Q: What does ML-r2SCAN with HSE06 band edges give for a Nb3In/ZnO (10-10) Schottky contact (remark: this method failed a lab check)?
A: The φBn is -0.1 eV.

Q: What does ML-r2SCAN with HSE06 band edges give for a HfRh/Si (100) Schottky contact, with interfacial F (remark: this method failed a lab check)?
A: The φBn is 0.5 eV.

Q: What does ML-r2SCAN with HSE06 band edges give for a Ni2Ga3/InAlP2 (001) Schottky contact (remark: this method failed a lab check)?
A: The φBn is 1.1 eV.

Task: estimate the ML-r2SCAN with HSE06 band edges result for an ErSb/GaP (110) Schottky contact (remark: this method failed a lab check; 4f levels left out).
Answer: φBn 1.2 eV

Task: estimate the ML-r2SCAN with HSE06 band edges result for a TaNi2/ZnO (10-10) Schottky contact (remark: this method failed a lab check).
Answer: φBn -0.2 eV

Task: estimate the ML-r2SCAN with HSE06 band edges result for a PdSn4/InAlP2 (001) Schottky contact (remark: this method failed a lab check).
Answer: φBn 1.2 eV

Q: What does ML-r2SCAN with HSE06 band edges give for a PtSn2/Ge (100) Schottky contact (remark: this method failed a lab check)?
A: The φBn is 0.7 eV.

Q: What does ML-r2SCAN with HSE06 band edges give for YC2 on Si(110) (remark: this method failed a lab check)?
A: The φBn is 0.5 eV.